These calculated values have been blurred a little, so none is exact

* diamond cubic silicon (space group Fd-3m), boron–nickel complex (B<sub>Si</sub>–Ni<sub>i</sub>): approximate HSE06 binding energy E<sub>b</sub> ((B<sub>Si</sub>-Ni<sub>i</sub>)<sup>×</sup> from B<sub>Si</sub>′ + Ni<sub>i</sub><sup>×</sup> + h⁺, energy released on pairing) 0.85 eV
* ferroelectric orthorhombic hafnium oxide, tantalum–hydrogen complex (Ta<sub>Hf</sub>–H<sub>i</sub>): approximate HSE06 binding energy E<sub>b</sub> ((Ta<sub>Hf</sub>-H<sub>i</sub>)<sup>••</sup> from Ta<sub>Hf</sub><sup>•</sup> + H<sub>i</sub><sup>•</sup>, energy released on pairing) 0.12 eV